Task: estimate the ML-r²SCAN+rVV10 result for Fe at infinite dilution in bismuth (space group R-3m).
Answer: solution energy E_sol (elemental solute reference) 2.13 eV

Q: What does ML-r²SCAN+rVV10 give for Ge0.09Te0.91 glass (remark: a learned potential made the glass)?
A: The mass density (ρ) is 5.62 g/cm³.